Surrogate-model predictions

diamond cubic silicon, C-Pd pair (C_Si–Pd_Si) by ML-estimated HSE06 (remark: shallow levels aren't counted) → (-/0) defect level above the top of the valence band 0.95 eV
zinc-blende GaAs in F-43m, Mg on Ga's site next to P on Ga's site by ML-estimated HSE06 (remark: shallow levels aren't counted) → (-/0) defect level above the top of the valence band 1.1 eV
anatase (titania), Al-Hf pair (Al_Ti–Hf_Ti) by estimated HSE06 (remark: shallow levels aren't counted) → (-/0) defect level above the top of the valence band 0.78 eV
wurtzite aluminum nitride in P6_3mc, no. 186, P-Zn pair (P_N–Zn_Al) by ML-predicted HSE06 (remark: shallow levels aren't counted) → (3+/4+) defect level above the top of the valence band 0.43 eV
diamond (carbon), N-Mn pair (N_C–Mn_i) by estimated HSE06 (remark: shallow levels aren't counted) → (+/2+) defect level above the top of the valence band 1.04 eV
α-quartz SiO2 in P3221, As on Si's site next to interstitial Cu by ML-estimated HSE06 (remark: shallow levels aren't counted) → (+/2+) defect level above the top of the valence band 2.25 eV
α-quartz germania in P3_121, no. 152, Ca-Ti pair (Ca_Ge–Ti_Ge) by surrogate HSE06 (remark: shallow levels aren't counted) → (0/+) defect level above the top of the valence band 0.96 eV
h-boron nitride, complex formed by a substitutional zinc impurity at the boron site and hydrogen at an interstitial site by estimated HSE06 (remark: shallow levels aren't counted) → (0/+) defect level above the top of the valence band 0.28 eV
cubic scandia, S-N pair (S_O–N_i) by surrogate HSE06 (remark: shallow levels aren't counted) → (-/+) defect level above the top of the valence band 2.98 eV
4H-silicon carbide in P6_3mc, no. 186, Pt-S pair (Pt_Si–S_C) by estimated HSE06 (remark: shallow levels aren't counted) → (2-/-) defect level above the top of the valence band 3.04 eV
o-hafnia in Pca2_1, no. 29, B-Mo pair (B_Hf–Mo_Hf) by ML-estimated HSE06 (remark: shallow levels aren't counted) → (4-/3-) defect level above the top of the valence band 5.33 eV
cubic indium(III) oxide, Sc-Cu pair (Sc_In–Cu_i) by ML-HSE06 (remark: shallow levels aren't counted) → (+/2+) defect level above the top of the valence band 1.52 eV
hexagonal gallium(III) nitride, Mg-Mo pair (Mg_Ga–Mo_Ga) by ML-estimated HSE06 (remark: shallow levels aren't counted) → (0/+) defect level above the top of the valence band 1.99 eV
theta-aluminum oxide, La-Se pair (La_Al–Se_O) by estimated HSE06 (remark: shallow levels aren't counted) → (+/2+) defect level above the top of the valence band 1.45 eV